TiMnO4 in P21/c was studied in ML-r2SCAN meta-GGA, where its formation energy equals -2.61 eV per atom.
The (011) facet of Mn3Cr3Ga4Pt6 in P1 was studied in an ML model of the study of adsorption in HSE06 (starting from r2SCAN+rVV10's structures), where its adsorption energy of O by HSE06 equals -0.33 eV.
Within ML-HSE06 hybrid DFT, Er on Zn's site in Mg3ZnSe4 in P-43m (remark: further charges may be stable; 4f levels left out) is found to have a transition level above valence band (+1/0) of 3.23 eV.
Ba3Ca2Ge5Ir5O30 in I-4 was studied in ML-r2SCAN meta-GGA, where its shear modulus equals 52 GPa.
BiIn0.75Lu0.25O3/Ba0.5Pb0.5TiO3 on LaGaO3(001) was studied in an ML model of a dielectric-dependent hybrid with spin–orbit coupling (remark: this method failed a lab check), where its hole barrier from the first layer into the second equals 0.02 eV.
Within ML-r2SCAN+rVV10 and HSE06, CuAs2F12 in P-1 is found to have a static dielectric constant of 4.47.
Within ML-r2SCAN+rVV10, ZnMg4Ge8 in F-43m is found to have a predicted band gap of 0.00 eV.
Within ML-r2SCAN meta-GGA, MgCa3Te4 in P-43m is found to have a formation energy of -1.46 eV per atom.
EuGa2Al in Pnma was studied in ML-r2SCAN meta-GGA, where its shear modulus equals 45.3 GPa.
Within ML-r2SCAN meta-GGA, ScMoN2 in P3m1 is found to have a bulk modulus of 268 GPa.
Ti3Rh5 on GaN(000-1) was studied in ML-r2SCAN meta-GGA, where its interface energy equals 1.68 J/m².
a-Sr0.63Hf0.37O1.37 was studied in ML-r2SCAN meta-GGA (remark: a learned potential made the glass), where its static dielectric constant equals 14.5.
Hf10Mn13N18 in I-43m was studied in ML-r2SCAN meta-GGA (remark: without LO-TO splitting), where its highest zone-center phonon frequency equals 712 cm⁻¹.
Within ML-r2SCAN+rVV10, CsGaI4 in Pnma is found to have a hole mass of 1.87 m_e.
Within ML-r2SCAN meta-GGA, the (20-1) facet of Li6Ca3MgSb2N8 in Pm is found to have a surface energy of 0.95 J/m².
Within ML-r2SCAN meta-GGA, KLaBeF6 in P2_1/m (at 300 K) is found to have an isotopically pure lattice thermal conductivity of 1.27 W/(m K).